| Crystal | Space group | Case | Theory | Result |
|---|---|---|---|---|
| rhombohedral P$_2$S$_9$Te$_2$Y$_2$ | #146 | - | ML-r2SCAN+rVV10 and r2SCAN | maximum piezoelectric energy-harvesting figure of merit (FOM) 2.66 GPa |
| orthorhombic Rh$_2$SiY$_2$ | #71 | - | ML-r2SCAN | volumetric mass density 7.05 g cm⁻³ |
| monoclinic As$_2$Ba$_6$PTe | #14 | - | ML-r2SCAN+rVV10 | predicted SOC-corrected band gap 0.00 eV |
| rhombohedral PtSrTe | #148 | - | ML-r2SCAN+rVV10 | interband ε$_2$ at 5 eV 6.38 |
| tetragonal Bi$_8$O$_{24}$Sr$_3$Zn | #121 | - | ML-r2SCAN with spin–orbit coupling | valence-band spin splitting 0.08 meV |
| rhombohedral Ni$_4$O$_8$Rb | #166 | 300 K | ML-r2SCAN+U | median speed of heat-carrying phonons 3.61 km s⁻¹ |
| tetragonal Al$_9$FeLa$_{16}$ | #129 | - | ML-r2SCAN | unscreened Drude plasma energy 1.70 eV |
| rhombohedral ClCuP | #166 | - | ML-r2SCAN with spin–orbit coupling | r2SCAN band gap with spin-orbit coupling 0.41 eV |
| orthorhombic BCe$_3$Pd$_5$ | #74 | - | ML-r2SCAN | degree of spin polarization of the current -32 % |
| tetragonal Cd$_2$PoSe | #115 | - | ML-HSE06 | predicted minimum direct band gap 0.61 eV |
| rhombohedral Al$_2$MgSe$_3$Te | #160 | - | ML-r2SCAN with spin–orbit coupling | conduction band spin splitting parameter α$_c$ 0.1098 eV Å |
| orthorhombic Na$_5$SbSe$_4$ | #36 | - | ML-r2SCAN | hole effective mass along c 1.73 mₑ |